Learned estimates of DFT results for materials that may not exist (not first-principles results).

When cubic barium oxide (100) grown on orthorhombic iron diphosphide (101) is calculated with ML-r2SCAN+rVV10, the minimum atom–atom distance between film and substrate is 1.87 Å. When I4/mmm In(110) on Fm-3m Co2MnGa(110) is calculated with ML-r2SCAN+rVV10, the minimum atom–atom distance between film and substrate is 2.58 Å. We ran ML-r2SCAN+rVV10 on hexagonal nickel antimonide (10-11) grown on tetragonal Cu2CdSiTe4(103) and found that its minimum atom–atom distance between film and substrate is 2.37 Å. We ran ML-r2SCAN+rVV10 on Cmcm MgTi2O5(001) on P21 HfZrO4(001) [ferroelectric hafnia (100)] and found that its minimum atom–atom distance between film and substrate is 1.93 Å. When cubic rhodium silicide (110) grown on rhombohedral cesium dichloroiodide (11-20) is calculated with ML-r2SCAN+rVV10, the minimum atom–atom distance between film and substrate is 2.08 Å. We ran ML-r2SCAN+rVV10 on P4/mmm NbIr(100) on P4/mmm CoPt(101) and found that its minimum atom–atom distance between film and substrate is 2.55 Å. When orthorhombic perovskite SRO(010) grown on hexagonal Al5C3N(0001) is calculated with ML-r2SCAN+rVV10, the minimum atom–atom distance between film and substrate is 1.82 Å. We ran ML-r2SCAN+rVV10 on trigonal nickel ditelluride (0001) grown on γ-Mg2GeO4(110) and found that its minimum atom–atom distance between film and substrate is 2.22 Å. When orthorhombic BaAg2(112) grown on tetragonal thulium oxyiodide (001) is calculated with ML-r2SCAN+rVV10, the minimum atom–atom distance between film and substrate is 3.40 Å. We ran ML-r2SCAN+rVV10 on triclinic calcium pyrovanadate (101) grown on body-centered cubic lithium(110), coincidence cell 2 and found that its minimum atom–atom distance between film and substrate is 1.83 Å. When Im-3m Cr(100) on P63/mmc Ru(10-11), fit 2 is calculated with ML-r2SCAN+rVV10, the minimum atom–atom distance between film and substrate is 2.42 Å. We ran ML-r2SCAN+rVV10 on I41/a BaMoO4(001) on P42/nmc TiO2(001) and found that its minimum atom–atom distance between film and substrate is 2.08 Å. We ran ML-r2SCAN+rVV10 on I4/mcm Ta5Si3(110) on P3121 BAsO4(01-12) and found that its minimum atom–atom distance between film and substrate is 1.92 Å. When I4/mmm Pt2Si(100) on I-42d SiO2(100) is calculated with ML-r2SCAN+rVV10, the minimum atom–atom distance between film and substrate is 1.65 Å. When cubic barium telluride (100) grown on orthorhombic Na2PtO2(001) is calculated with ML-r2SCAN+rVV10, the minimum atom–atom distance between film and substrate is 2.78 Å. When I4/mmm Hf3Te2(001) on F-43m GaP(110) is calculated with ML-r2SCAN+rVV10, the minimum atom–atom distance between film and substrate is 3.54 Å. When hexagonal lead iodide (0001) [4H polytype] grown on NaCl-type neodymium antimonide (100) is calculated with ML-r2SCAN+rVV10, the minimum atom–atom distance between film and substrate is 3.58 Å. When orthorhombic yttrium monosilicide (111) grown on orthorhombic niobium disilicide (010) is calculated with ML-r2SCAN+rVV10, the minimum atom–atom distance between film and substrate is 2.50 Å. We ran ML-r2SCAN+rVV10 on hexagonal titanium diboride (10-12) grown on cubic calcium oxide (100) and found that its minimum atom–atom distance between film and substrate is 1.89 Å. We ran ML-r2SCAN+rVV10 on tetragonal Zr5Te4(100) grown on orthorhombic MgTe2O5(001) and found that its minimum atom–atom distance between film and substrate is 2.02 Å. We ran ML-r2SCAN+rVV10 on Fm-3m Rh(111) on P21/c La2Si2O7(011) and found that its minimum atom–atom distance between film and substrate is 2.18 Å. We ran ML-r2SCAN+rVV10 on hexagonal magnesium(0001) grown on orthorhombic Gd3NbO7(100) and found that its minimum atom–atom distance between film and substrate is 1.99 Å. We ran ML-r2SCAN+rVV10 on Fm-3m PbSe(100) on P63/mmc CuS(0001) and found that its minimum atom–atom distance between film and substrate is 2.50 Å. When C54 RuAl2(001) grown on cubic magnesium sulfide (100) is calculated with ML-r2SCAN+rVV10, the minimum atom–atom distance between film and substrate is 2.54 Å. We ran ML-r2SCAN+rVV10 on orthorhombic palladium monosilicide (111) grown on cubic LaMg(110) and found that its minimum atom–atom distance between film and substrate is 2.63 Å. When cubic gallium phosphide (111)B grown on hexagonal tungsten diselenide (0001) is calculated with ML-r2SCAN+rVV10, the minimum atom–atom distance between film and substrate is 2.64 Å. When rhombohedral barium titanate (11-20) grown on fcc copper(111), coincidence cell 3 is calculated with ML-r2SCAN+rVV10, the minimum atom–atom distance between film and substrate is 1.98 Å. We ran ML-r2SCAN+rVV10 on cubic LaCd(111) grown on monoclinic Ba2Bi2O5(10-1) and found that its minimum atom–atom distance between film and substrate is 2.19 Å. We ran ML-r2SCAN+rVV10 on rhombohedral diyttrium carbide (10-14) grown on tetragonal nickel fluoride (110), coincidence cell 2 and found that its minimum atom–atom distance between film and substrate is 2.17 Å. We ran ML-r2SCAN+rVV10 on orthorhombic beryllium silicon nitride (010) grown on rhombohedral TlErS2(0001) and found that its minimum atom–atom distance between film and substrate is 2.99 Å. When P-4m2 CdZnTe2(001) [zincblende (100)] on Fd-3m LaRu2(111) is calculated with ML-r2SCAN+rVV10, the minimum atom–atom distance between film and substrate is 2.45 Å. When grossite calcium dialuminate (110) grown on silica(101) [P4_12_12] is calculated with ML-r2SCAN+rVV10, the minimum atom–atom distance between film and substrate is 1.61 Å.